Approximate values: calculated results with some random noise added.

Within approximate HSE06, the pairing energy (positive if bound) for Fermi level at the conduction band minimum for a nitrogen vacancy next to beryllium substituting for gallium in wurtzite GaN (P6<sub>3</sub>mc) comes to about 0.81 eV.
Density functional theory with approximate HSE06 puts the peak energy of the highest guest-atom jump for N migration by the vacancy mechanism in TiO2 (I41/amd, anatase, on O's site, paired with a vacancy of O, charge +1) (remark: The lowest form's or the saddle's largest moves, in the smaller cell and then in HSE06, add up to over 0.8 Å, so HSE06's value is less sure) at about 0.3 eV.
The approximate HSE06 + SOC number for the conduction-band edge of InAs<sub>0.125</sub>P<sub>0.875</sub> above that of InAs<sub>0.25</sub>P<sub>0.75</sub> of the interface of InAs<sub>1−x</sub>P<sub>x</sub> (x = 0.75) with InAs<sub>1−x</sub>P<sub>x</sub> (x = 0.875) on a (001) InP substrate is 0.2 eV.
For a system consisting of As replacing Ge or Si at the interface between Si<sub>0.75</sub>Ge<sub>0.25</sub> and the Si(001) substrate (impurity sheet density 1.69×10¹⁴ cm⁻²) (remark: the alloy is an ordered stand-in), the approximate r2SCAN solute segregation energy ΔE<sub>seg</sub> referenced to a bulk-like site in Si is -0.06 eV.
For a system consisting of the interface of Al<sub>0.375</sub>Ga<sub>0.625</sub>As<sub>0.4375</sub>Sb<sub>0.5625</sub> with In<sub>0.375</sub>Ga<sub>0.625</sub>As<sub>0.375</sub>Sb<sub>0.625</sub> on a (001) InP<sub>0.8125</sub>Sb<sub>0.1875</sub> substrate, the approximate HSE06 + SOC conduction-band edge of In<sub>0.375</sub>Ga<sub>0.625</sub>As<sub>0.375</sub>Sb<sub>0.625</sub> above that of Al<sub>0.375</sub>Ga<sub>0.625</sub>As<sub>0.4375</sub>Sb<sub>0.5625</sub> is about -0.42 eV.
We consider the interface of AlAs<sub>1−x</sub>P<sub>x</sub> (x = 0.0625) with In<sub>x</sub>Ga<sub>1−x</sub>P (x = 0.75) on a (001) In<sub>0.75</sub>Ga<sub>0.25</sub>P substrate, for which the approximate HSE06 + SOC valence-band edge of AlAs<sub>0.9375</sub>P<sub>0.0625</sub> above that of In<sub>0.75</sub>Ga<sub>0.25</sub>P is about -0.02 eV.
Note that the approximate r²SCAN (VASP, relaxed) n-SBH change for S_Ge at the a-Ti<sub>0.50</sub>(Si,Ge)0.50/Si<sub>0.5</sub>Ge<sub>0.5</sub> interface (wide sample 5, plane 2, site 3, neighbors: 1 Ti, 3 Ge, 1 Si) is about -0.23 eV.
Evaluating the partitioning energy (bulk Ge minus bulk Si<sub>0.25</sub>Ge<sub>0.75</sub>) for the Ge/Si<sub>0.25</sub>Ge<sub>0.75</sub>(001) heterojunction with an interfacial Ge or Si atom replaced by Sb (impurity sheet density 1.59×10¹⁴ cm⁻²) (remark: the alloy is an ordered stand-in) with approximate HSE06 gives 0.12 eV.
With approximate r²SCAN with HSE06 band edges, the p-type barrier height for LaZn4 on Ge(111) (remark: this method failed its lab check) is about 0.0 eV.
The approximate HSE06 prediction for the metastable transition level ε(+1/+2) measured down from the CBM of lanthanum substituting for zirconium next to calcium substituting for zirconium in monoclinic ZrO<sub>2</sub> (P2<sub>1</sub>/c) (remark: the host may rearrange around Ca_Zr–La_Zr(+2)) is 5.1 eV.
Note on B on C's site next to a vacancy of C in 4H-SiC (P63mc): transition level ε(0/+1) measured from the VBM with approximate HSE06 is 1.64 eV.
Within the approximate r2SCAN approximation, the segregation energy at the most favorable site for S solute in Al at 600 K takes the value about -1.2 eV.
The approximate r²SCAN+rVV10 with HSE06 band edges result for the n-type barrier height of InSe (0001) (P-6m2) covered by hexagonal Nb<sub>2</sub>GaC (0001) (remark: this method failed a lab check: a barrier's change between two metals on one substrate) is about 0.3 eV.
